# Learned estimates of DFT results for real and hypothetical materials (not simulated directly)

ML-hybrid DFT (HSE06) run on C₄Br₁₆Fe₃As₄Ir₄ (C2/c, monoclinic) finished: predicted band gap = 2.21 eV
ML-hybrid DFT (HSE06) run on VCu₃Te₂S₂ (Cmm2, orthorhombic) finished: predicted band gap = 1.24 eV
ML-hybrid DFT (HSE06) run on Sc17TiMo3O36 (P1) finished: predicted band gap = 1.61 eV
ML-hybrid DFT (HSE06) run on CaCN₂ (P2₁/c, monoclinic) finished: predicted band gap = 4.88 eV
ML-hybrid DFT (HSE06) run on N₁₂H₂₀Cl₂PdS₂ (P1̄, triclinic) finished: predicted band gap = 3.68 eV
ML-hybrid DFT (HSE06) run on In₂Y₄CN (P3̄m1, trigonal) finished: predicted band gap = 0.00 eV
ML-hybrid DFT (HSE06) run on PaSe₂O₈Cl (P3̄m1, trigonal) finished: predicted band gap = 3.67 eV
ML-DD-r²SCANH with spin-orbit coupling run on Ba₂GeO₂S₂ (P2₁/m, monoclinic) finished: predicted band gap = 5.10 eV
ML-hybrid DFT (HSE06) run on Mo₂Ta₂Sc₃RbSe₁₆ (C2/c, monoclinic) finished: predicted band gap = 1.14 eV
ML-hybrid DFT (HSE06) run on PuBiLiO₆ (P4₂nm, tetragonal) finished: predicted band gap = 2.24 eV
ML-hybrid DFT (HSE06) run on Mg2ICl3 (P3m1) finished: predicted band gap = 4.86 eV
ML-hybrid DFT (HSE06) run on Si7H11N3O3 (P-1) finished: predicted band gap = 5.00 eV
ML-hybrid DFT (HSE06) run on Pb₂TlRb₄SbF₁₂ (R3̄, rhombohedral) finished: predicted band gap = 4.12 eV
ML-hybrid DFT (HSE06) run on C₂H₆N₂S (P2/m, monoclinic) finished: predicted band gap = 4.73 eV
ML-hybrid DFT (HSE06) run on Ca5Sn2P6 (Pbam) finished: predicted band gap = 1.10 eV
ML-DD-r²SCANH with spin-orbit coupling run on CsBrO3 (R3m) finished: predicted band gap = 7.62 eV
ML-hybrid DFT (HSE06) run on GaCsPo₂ (I4/mcm, tetragonal) finished: predicted band gap = 1.13 eV
ML-hybrid DFT (HSE06) run on RuFeSr₃O₇ (P3m1, trigonal) finished: predicted band gap = 2.02 eV
ML-hybrid DFT (HSE06) run on Rb₄AsH (Pmmm, orthorhombic) finished: predicted band gap = 1.08 eV
ML-hybrid DFT (HSE06) run on Tl₃Ce₂RbBr₄Cl₁₂ (C2, monoclinic) finished: predicted band gap = 1.71 eV
ML-hybrid DFT (HSE06) run on Sn₃Cd₂Ca₄SeS₁₁ (P1, triclinic) finished: predicted band gap = 2.92 eV
ML-hybrid DFT (HSE06) run on AuPrBaS₃ (Cmcm, orthorhombic) (remark: 4f levels left out) finished: predicted band gap = 2.42 eV
ML-GW (G0W0@r²SCAN) run on La₆Sb₄O₁₂Te₃ (Fd3̄m, cubic) finished: predicted band gap = 1.58 eV
ML-hybrid DFT (HSE06) run on Be₂LaCsF₈ (R32, rhombohedral) finished: predicted band gap = 9.25 eV
ML-hybrid DFT (HSE06) run on SnTc₂Mg₂NdO₉ (P3̄m1, trigonal) (remark: 4f levels left out) finished: predicted band gap = 1.59 eV
ML-hybrid DFT (HSE06) run on K3Cd2SbO6 (C2/m) finished: predicted band gap = 3.33 eV
ML-hybrid DFT (HSE06) run on Mg2Cd9CoCu6MoO21 (P1) finished: predicted band gap = 1.96 eV
ML-hybrid DFT (HSE06) run on In₂TeS₆ (P3̄1m, trigonal) finished: predicted band gap = 1.23 eV
ML-hybrid DFT (HSE06) run on PuO₅As (C2/c, monoclinic) finished: predicted band gap = 3.09 eV
ML-hybrid DFT (HSE06) run on UHCl₆ (P1̄, triclinic) finished: predicted band gap = 3.30 eV
ML-hybrid DFT (HSE06) run on HfCaBa₃O₆ (R3̄c, rhombohedral) finished: predicted band gap = 5.10 eV
ML-hybrid DFT (HSE06) run on CaK₂O₂ (P3̄m1, trigonal) finished: predicted band gap = 3.65 eV